# Estimates from a network trained on simulations for materials that may not exist (not first-principles results)

* rhombohedral Ba$_3$W$_2$O$_9$(01$\bar{1}$2)/cubic LaAlO$_3$(110) heterojunction: ML-r2SCAN+rVV10 with HSE06 band edges E$_v$(Ba$_3$W$_2$O$_9$) - E$_v$(LaAlO$_3$) -0.64 eV
* cubic MgIn$_2$S$_4$(100)/hexagonal BaAgP(10$\bar{1}$2) heterojunction: ML-r2SCAN+rVV10 with HSE06 band edges E$_v$(MgIn$_2$S$_4$) - E$_v$(BaAgP) -2.30 eV
* orthorhombic SnWO$_4$(010)/tetragonal Bi$_2$O$_2$Se(103) heterojunction: ML-r2SCAN+rVV10 with HSE06 band edges E$_v$(SnWO$_4$) - E$_v$(Bi$_2$O$_2$Se) 0.07 eV
* cubic KNiF$_3$(100)/hexagonal WSe$_2$(0001) heterojunction: ML-r2SCAN+rVV10 with HSE06 band edges E$_v$(KNiF$_3$) - E$_v$(WSe$_2$) -2.51 eV
* Amm2 KNbO3(010) on Immm Li2PdO2(011): ML-r2SCAN+rVV10 with HSE06 band edges E$_v$(KNbO$_3$) - E$_v$(Li$_2$PdO$_2$) -2.15 eV
* cubic SrTe(100)/monoclinic GdNbO$_4$(110) heterojunction: ML-r2SCAN+rVV10 with HSE06 band edges (remark: 4f levels left out) E$_v$(SrTe) - E$_v$(GdNbO$_4$) 2.92 eV
* orthorhombic CaBr$_2$(010)/orthorhombic OsSb$_2$(010) heterojunction: ML-r2SCAN+rVV10 with HSE06 band edges E$_v$(CaBr$_2$) - E$_v$(OsSb$_2$) -2.16 eV
* cubic CeO$_2$(110)/TiO$_2$(101) [P4$_2$/mnm] heterojunction: ML-r2SCAN+rVV10 with HSE06 band edges E$_v$(CeO$_2$) - E$_v$(TiO$_2$) -0.61 eV
* tetragonal AgAlSe$_2$(101)/orthorhombic CaH$_2$(100) heterojunction: ML-r2SCAN+rVV10 with HSE06 band edges E$_v$(AgAlSe$_2$) - E$_v$(CaH$_2$) 0.71 eV
* monoclinic InTaO$_4$(110)/tetragonal SnO$_2$(110) heterojunction: ML-r2SCAN+rVV10 with HSE06 band edges E$_v$(InTaO$_4$) - E$_v$(SnO$_2$) 0.03 eV
* cubic CdTe(110)/tetragonal ThSiO$_4$(110) heterojunction: ML-r2SCAN+rVV10 with HSE06 band edges E$_v$(CdTe) - E$_v$(ThSiO$_4$) 3.28 eV
* hexagonal InGaO$_3$(11$\bar{2}$0)/cubic ZnTe(110) heterojunction, lattice match 2: ML-r2SCAN+rVV10 with HSE06 band edges E$_v$(InGaO$_3$) - E$_v$(ZnTe) -2.67 eV
* Fm-3m K2PtCl6(110) on Fd-3m Ge(111), fit 2: ML-r2SCAN+rVV10 with HSE06 band edges E$_v$(K$_2$PtCl$_6$) - E$_v$(Ge) -2.11 eV
* cubic LaN(100)/tetragonal BaSe$_3$(100) heterojunction: ML-r2SCAN+rVV10 with HSE06 band edges E$_v$(LaN) - E$_v$(BaSe$_3$) 0.99 eV
* cubic ThNiSn(110)/tetragonal MgF$_2$(100) heterojunction: ML-r2SCAN+rVV10 with HSE06 band edges E$_v$(ThNiSn) - E$_v$(MgF$_2$) 6.97 eV
* cubic ZnCr$_2$O$_4$(111)/cubic CdF$_2$(111) heterojunction: ML-r2SCAN+rVV10 with HSE06 band edges E$_v$(ZnCr$_2$O$_4$) - E$_v$(CdF$_2$) 3.21 eV